- orthorhombic B2FeO6Zr(110) surface [Pmn21], from the bulk band edges: ML-r2SCAN+U IP 5.64 eV